Calculated results with some random noise added

monoclinic hafnium oxide, magnesium–sulfur defect pair (MgHf–SO) | approximate DFT-HSE06 (remark: Mg_Hf–S_O(+4) may not be converged) | binding energy of the complex (positive if bound) for Mg_Hf[0] + S_O[4+] → (Mg_Hf-S_O)[4+]: 4.05 eV
zinc selenide, copper–vacancy pair moving on the zinc sublattice, triply negative | approximate DFT-HSE06 (remark: The guest and the vacancy have formal charges of one sign, so they may repel, and be kept together only by the definition) | migration barrier for 3D percolation: 1.44 eV
α-Al2O3 in R-3c, Hf on Al's site next to a vacancy of O | approximate DFT-HSE06 | binding energy of the complex (positive if bound) for neutral defects: 1.42 eV
α-quartz germanium dioxide, fluorine–vacancy defect pair (FO–VGe) | approximate DFT-HSE06 (remark: F_O–v_Ge can rearrange into a lower defect) | acceptor level (0/-) above E_v: 2.77 eV
low quartz (silica), germanium–tin defect pair (GeSi–SnSi) | approximate DFT-HSE06 (remark: the host may rearrange around Ge_Si–Sn_Si(-2); a lower state of Ge_Si–Sn_Si(-2) may be missing) | binding energy of the complex (positive if bound) for Ge_Si[-] + Sn_Si[-] → (Ge_Si-Sn_Si)[2-]: 1.25 eV
3C-silicon carbide in #216, aluminum–carbon defect pair (AlSi–CSi) | approximate DFT-HSE06 (remark: Al_Si(0) may not be converged) | binding energy of the complex (positive if bound) for Al_Si[0] + C_Si[0] + h⁺ → (Al_Si-C_Si)[+]: 0.44 eV
MgO in Fm-3m, Ga on Mg's site next to N on O's site | approximate DFT-HSE06 (remark: Ga_Mg–N_O(+4) may not be converged) | binding energy of the complex (positive if bound) for Ga_Mg[+] + N_O[3+] → (Ga_Mg-N_O)[4+]: -0.84 eV
HZO in #7, gallium–vacancy defect pair (GaHf–VO), modeled as an ordered alloy | approximate DFT-HSE06 | binding energy of the complex (positive if bound) for Ga_Hf[-] + V_O[2-] → (Ga_Hf-V_O)[3-]: 1.73 eV
beta-silicon nitride in #176, phosphorus–phosphorus defect pair (PSi–PSi) | approximate DFT-HSE06 | transition level (2+/0) above E_v: 2.61 eV
monoclinic zirconia in #14, magnesium–titanium defect pair (MgZr–TiZr) | approximate DFT-HSE06 | binding energy of the complex (positive if bound) for Mg_Zr[0] + Ti_Zr[0] → (Mg_Zr-Ti_Zr)[0]: 0.36 eV
wurtzite GaN in P63mc, C on Ga's site next to interstitial F | approximate DFT-HSE06 (remark: C_Ga–F_i can rearrange into a lower defect; F_i can rearrange into a lower defect) | binding energy of the complex (positive if bound) for neutral defects: 4.24 eV
rutile tin dioxide in #136, antimony–hydrogen defect pair (Sb_Sn–H_i) | approximate DFT-HSE06 | binding energy of the complex (positive if bound) for Sb_Sn[+] + H_i[+] → (Sb_Sn-H_i)[2+]: -0.36 eV
gallium arsenide, interstitial bromine (Br_i) diffusion, singly positive | approximate DFT-r2SCAN | migration barrier for 3D percolation: 0.78 eV
aluminum nitride, titanium–zirconium defect pair (TiAl–ZrAl) | approximate DFT-HSE06 | double acceptor level (-/2-) above E_v: 5.77 eV
cubic boron arsenide, antisite arsenic on the boron sublattice (AsB) | approximate DFT-HSE06 | double donor level (2+/+) above E_v: 1.3 eV
beta-gallium oxide in #12, calcium–chlorine defect pair (CaGa–ClO) | approximate DFT-HSE06 | donor level (+/0) above E_v: 0.86 eV